Calculated results with some random noise added

Compound	Symmetry	Case	Theory	Remark	Result
wurtzite AlN	P63mc	nearest-neighbor pair of a H atom at an interstitial site and a H interstitial	approximate HSE06	-	neutral-state association energy 3.38 eV
monoclinic Ga2O3	-	interstitial H adjacent to the Li-on-Ga substitution	approximate HSE06	-	binding energy (positive if they attract) (Li_Ga(-1) + H_i(+1) → Li_Ga–H_i(0)) 1.19 eV
monoclinic ZrO2	-	complex of Nb occupying one Zr site and an interstitial O atom at nearest-neighbour separation	approximate HSE06	-	binding energy of the complex formed via Nb_Zr(0) + O_i(-2) → Nb_Zr–O_i(-2) 0.03 eV
monoclinic HfO2	-	nearest-neighbor pair of a Ta_Hf substitution and S in place of one O atom	approximate HSE06	a level of S_O–Ta_Hf may be missing	binding energy (positive if they attract) (between neutral defects) 0.62 eV